Estimated by a model fitted to DFT

Compound; Symmetry; Case; Theory; Remark; Result
monoclinic HfO2; P21/c; 1NN complex of Mg at a site normally held by Hf with O at an interstitial site; ML-HSE06; -; binding energy with the Fermi level at mid-gap -0.13 eV
fcc Ni; -; vacancy-mediated P_Ni (V_Ni partner); surrogate r2SCAN; -; migration barrier 1.19 eV
2H-MoS2; P63/mmc; complex of a single Ti atom replacing Mo and the Be-on-Mo substitution at nearest-neighbour separation; estimated HSE06; -; complex binding energy, Be_Mo(-2) + Ti_Mo(-1) → Be_Mo–Ti_Mo(-3) -0.34 eV
HfZrO4; Pc; W_Hf-Cu_i pair, an ordered alloy; ML-HSE06; -; fixed-charge binding energy for W_Hf(+2) + Cu_i(+2) → W_Hf–Cu_i(+4) -0.35 eV
InP; -; interstitial Cu atoms in charge state +2, zinc-blende; surrogate r2SCAN; -; migration energy 0.76 eV
ZrO2; P42/nmc; C_O + V_O complex in charge state -2, tetragonal; ML-predicted r2SCAN; -; kinetic barrier to long-range diffusion 2.78 eV
low quartz (SiO2); -; As occupying one Si site and an extra Li atom between lattice sites side by side; ML-predicted HSE06; shallow levels aren't counted; 0/-2 level below the conduction band minimum 0.49 eV
zinc-blende SiGe; F-43m; nearest-neighbor pair of Pt at a Si site and an Al_Si substitution, an ordered alloy; ML-estimated HSE06; shallow levels aren't counted; transition level above valence band (-1/-2) 0.81 eV
tetragonal SrTiO3; I4/mcm; nearest-neighbour pair of substitutional Ca on the Ti site and one Al atom in place of a host Ti atom; ML-predicted HSE06; -; binding energy (positive if they attract) (Al_Ti(-1) + Ca_Ti(0) → Al_Ti–Ca_Ti(-1)) 0.36 eV
Ge-I; -; complex of a vanadium substitutional and a Nb substitutional; ML-estimated hybrid DFT (HSE06); shallow levels aren't counted; ε(2+/0) − E_v 0.05 eV
diamond cubic silicon; -; pair made of the vanadium interstitial and the vanadium interstitial; ML-estimated HSE06; -; complex binding energy (vanadium_i^{+} + vanadium_i^{+} ⇌ (vanadium_i–vanadium_i)^{2+}, positive if bound) 0.7 eV
c-BN; -; Be on B's site next to Li on B's site; surrogate HSE06; shallow levels aren't counted; depth of the -1/-2 level below the CBM 3.96 eV
wurtzite GaN; P63mc; Se replacing a N atom beside substitutional Lu on the Ga sublattice; ML-HSE06; -; binding energy (positive if they attract) (Lu_Ga(0) + Se_N(+1) → Lu_Ga–Se_N(+1)) -0.19 eV
sapphire (Al2O3); -; S_O substitution next to a K interstitial; ML-estimated HSE06; -; energy lowering upon pairing, S_O(+2) + K_i(+1) → S_O–K_i(+3) -0.37 eV
rock-salt MgO; -; C atom occupying an O site next to a vacant O site; surrogate HSE06; -; binding energy associated with C_O(+4) + v_O(+2) → C_O–v_O(+6) -2.06 eV
4H-SiC; -; Nb_C substitutional defect and B on the Si sublattice on neighbouring sites; ML-estimated HSE06; -; stabilization energy of the pair in B_Si(-1) + Nb_C(+1) → B_Si–Nb_C(0) 1.94 eV
rutile GeO2; -; W_Ge substitution next to a zirconium atom occupying a germanium site; ML-HSE06; -; neutral-state association energy 0.25 eV
In0.5Ga0.5As, with In and Ga in alternate (001) planes (the real alloy is mostly random); -; Si on Ga's site next to Ti on In's site; ML-predicted HSE06; -; neutral complex dissociation energy -0.29 eV
zinc-blende GaP; -; Re on Ga's site next to a vacancy of Ga; estimated HSE06; shallow levels aren't counted; transition level above valence band (-1/-2) 1.43 eV
hafnon, HfSiO4; -; complex of Sb at a Si site and Y in place of one Hf atom; surrogate HSE06; shallow levels aren't counted; ε(+1/0) above the valence band maximum 0.05 eV
CaF2; Fm-3m; Cl_F bound to a nearest-neighbour F vacancy in charge state +3, fluorite-type; estimated r2SCAN; -; migration energy 1.81 eV
TaC; Fm-3m; Al_C–V_C complex, rock-salt; ML-r2SCAN; -; rate-limiting migration barrier 4.42 eV
diamond (C); -; nearest-neighbor pair of a Ni_i interstitial and Sn substituting for C; surrogate HSE06; -; pair binding energy (Sn_C(0) + Ni_i(+1) → Sn_C–Ni_i(+1)) 0.38 eV
La2O3; -; diffusing Ni interstitials with charge +1, hexagonal; ML-r2SCAN; -; migration barrier 0.77 eV
crystalline InGaZnO4, with Ga and Zn ordered in rows; -; Re substituting for Ga next to a F interstitial; ML-predicted HSE06; -; binding energy (positive if they attract) (Re_Ga(+4) + F_i(-1) → Re_Ga–F_i(+3)) 1.48 eV
sphalerite-type CdTe; -; complex of boron substituting for cadmium and bromine at a tellurium site; estimated HSE06; shallow levels aren't counted; ε(+2/+1) − E_V 1.33 eV
cubic GaAs; -; 1NN complex of the P-on-Ga substitution with an interstitial H atom; estimated HSE06; shallow levels aren't counted; energy of the +1/-1 transition above the valence band top 1.26 eV